RhFeAg₂F₈ (P1̄) was studied in ML-r2SCAN+U, where its electron band mass equals 15.3 m_0. the nickel disilicide (111)/MoSi₂N₄ monolayer junction was studied in ML-r2SCAN+rVV10, where its rigid work of separation equals 0.31 J m-2. rubidium bismuth molybdate (P3̄m1) was studied in ML-r²SCAN, where its modulus of rigidity (G) equals 11.0 GPa. The (100) surface of ScTi3N4 (Pm-3m) was studied in ML-BEEF-vdW, on RPBE's structures, where its ΔE_ads of H* (DFT, BEEF-vdW) equals 0.13 eV. the PdPb₂/aluminum antimonide (001) interface was studied in ML-r2SCAN with HSE06 band edges (remark: this method failed a lab check), where its φ_Bn equals 0.99 eV. NbPd₄Pt₄ (I4/mmm) was studied in ML-r²SCAN, where its bulk modulus K equals 230 GPa. non-crystalline Ni₇₀Co₁₂P₁₈ was studied in ML-r²SCAN (remark: a learned potential made the glass), where its density equals 8.27 g/cm³. the ZrCdTeO₆ bilayer was studied in ML-r2SCAN+rVV10 (remark: this method failed a lab check), where its reversible work of separation per unit interface area equals 0.441 J m-2. K₂Fe₂Ge₃Se₅ (F23) was studied in ML-r2SCAN+rVV10 (remark: without LO-TO splitting), where its highest Γ-point phonon frequency equals 310 cm⁻¹. Sc₃Pb on an a-ZrO₂ substrate was studied in ML-r²SCAN (remark: a learned potential made the glass; this method failed a lab check), where its Φ_m,eff equals 3.57 eV. silver thioarsenate (Pmn2₁) was studied in an ML model of a calculation of effective masses (r2SCAN on HSE06's structure, without spin-orbit coupling), where its avg. m_h* equals 1.15 m_0. Within ML-r2SCAN+rVV10 with HSE06 band edges, Pmmn Cu3Al(001) on R-3m Bi2Te3(0001) (remark: this method failed a lab check) is found to have a φ_Bn of -0.76 eV. Ga₀.₈₁₂₅In₀.₁₈₇₅As/In₀.₂₅Al₀.₀₆₂₅Ga₀.₆₈₇₅As (substrate: AlP₀.₆₂₅Sb₀.₃₇₅(001)) was studied in ML-HSE06 + spin-orbit coupling (remark: this method failed a lab check), where its valence band step from In₀.₂₅Al₀.₀₆₂₅Ga₀.₆₈₇₅As to In₀.₁₈₇₅Ga₀.₈₁₂₅As equals 0.02 eV. Within ML-r²SCAN, Y₃Ti₁₆Zn₂N₁₉ (102) (P4/mmm) is found to have an E_surf of 1.42 J m-2. Within ML-r²SCAN, InCu₆Mo₂ (100) (C2/m) is found to have a work function of 4.50 eV. Ta₅AuCr₆ (Immm) was studied in ML-r²SCAN, where its free-carrier plasma frequency equals 3.71 eV. Within ML-r²SCAN, IrCr on an a-SiO₂ substrate (remark: a learned potential made the glass; this method failed a lab check) is found to have a Φ_m,eff of 4.46 eV. Within ML-r2SCAN+rVV10 with HSE06 band edges, P63/m Si3N4(11-20) on I41/amd Mg2NF(001) is found to have a valence band step from Mg₂NF to Si₃N₄ of -0.78 eV. Within ML-r²SCAN, bismuth indate (011) (Pcca) (from the bulk band edges) is found to have a VBM depth below vacuum of 5.89 eV. K₃BiAs₆S₁₂ (P3̄) was studied in ML-r2SCAN+rVV10, where its m_h* equals 2.02 m_0. K2Mg3TiZnF14 (C2/m) was studied in ML-r²SCAN, where its estimated energy gap equals 4.39 eV. Within ML-HSE, SrSi₂O₂N₂ (111) (Pbcn) (from the bulk band edges) is found to have a VBM depth below vacuum of 6.07 eV. Within ML-r2SCAN+rVV10 with HSE06 band edges, SRO(010) on magnesium telluride (101̄0), lattice match 2 (remark: this method failed a lab check) is found to have a φ_Bn of 2.30 eV. A neutral N vacancy (VN) in Ti₂AlN (R3m) (in the nitrogen-rich limit) was studied in ML-r²SCAN, where its energy of formation equals 4.94 eV.